IrAg2F6 in #136 was studied in ML-r²SCAN, where its SOC-corrected cohesive energy equals 3.45 eV per atom.

Within ML-r2SCAN+rVV10, ClO2MnF6 in #13 is found to have a C11 of 35 GPa.

La substituting for Te in MgSr2Te3 in #62 was studied in ML-r2SCAN, against HSE06's band edges, where its depth of the defect's deepest level from the nearer band edge equals 0.94 eV.

Within ML-r²SCAN, IrYGe2 in #63 is found to have a reflectance at the dip of 39.9 %.

Within ML-r2SCAN + spin-orbit coupling, C15H15NO2 in P-1 is found to have a spin-splitting coefficient α_CB of 0.0000 eV Å.

Within ML-r2SCAN+rVV10 shifted to the HSE06 gap, C9H13NO3S2 in #31 is found to have an estimated blueshift of the absorption onset from the bandgap of 0.067 eV.

Ir3Zr3C5 in #194 was studied in ML-r²SCAN, where its C11 equals 454 GPa.

Within ML-r²SCAN, Ga3Rh4Ti in #123 is found to have a largest intraband plasma frequency of 4.64 eV.

GaNiLaSb2 in #129 was studied in ML-r²SCAN, where its absorption cross section per unit volume of a small sphere in water from 400 to 700 nm equals 13.8 μm²/μm³.

EuAg2TiGa in Imm2 was studied in ML-r²SCAN, where its reflectivity (450 nm) equals 51.6 %.

Within ML-r2SCAN+U, Be5Cu2NiO8 in I41/amd is found to have a maximum ω_LO(Γ) of 945 cm⁻¹.

N4Pt3Zn in #12 was studied in ML-r²SCAN, where its DOS(E_F) equals 0.173 per eV per atom.

Within ML-r²SCAN, Sc12Te2P2Se5N in #12 is found to have a C66 of 53.2 GPa.

Be2Mg14Se8SO7 in #2 was studied in ML-r2SCAN + spin-orbit coupling, where its E_g (r2SCAN+SOC) equals 3.28 eV.

Zn11Mg3 in #187 was studied in ML-r²SCAN, where its wavelength of the reflectance dip equals 654 nm.

Within ML-r²SCAN, Ta7Nb10Si3Pd16 in #8 is found to have a DOS(E_F) of 0.63 per eV per atom.